In place of calculations or measurements, all entries below give a machine-learned model's estimate of what the named method would yield. Some random noise has been added.

Evaluating the impurity-modified work of separation for TiSi-ended Mn5Si3-type Ti5Si3(10-11) covered first with B impurities at 3.3e14 cm⁻² and then with In(101) (remark: not checked against measurements) with estimated r2SCAN gives 1.6 J m⁻².
Evaluating the interface segregation energy (referenced to the dopant inside the semiconductor, negative if the best interface site attracts it) for one Zn atom in place of a host Si atom where SrO meets SiGe(100) (remark: an idealized interface; a learned potential made the glass) with estimated r2SCAN gives -0.16 eV.
For the best-site segregation energy of interstitial Ag in the interfacial region of CoAl (CsCl type)/Si(100) (remark: an idealized interface), estimated r2SCAN yields -2.3 eV.
We report the estimated HSE06 E_b (neutral defects, energy cost of separating the pair) for a F–Ti defect pair (F_i–Ti_Si) in elemental silicon-I as 1.25 eV.
With the estimated r2SCAN functional, the bulk-to-interface segregation energy for an interface between CaGe and Si(110) containing an extra Ag atom between lattice sites (remark: an idealized interface) works out to about -2.28 eV.
Based on estimated r2SCAN, the relaxed adhesion energy (work per area to split the interface, minimized over which surface keeps the impurity) for rutile-type IrO2(110) coated with Ag(111), with 11.4 O atoms per square nanometre at the boundary (remark: not checked against measurements) is estimated at 2.08 J m⁻².
Note that the estimated r2SCAN dopant segregation energy for RhSb on Si(100) with the Ag_i defect at the interface (remark: an idealized interface) is -2.1 eV.
Entry for the Cl interstitial in the interfacial region of Er5Si3 (Mn5Si3 type)/Si(111) (remark: an idealized interface): estimated r2SCAN segregation energy (energy change on moving the dopant from inside the semiconductor to its most stable interface site) = -7.2 eV.
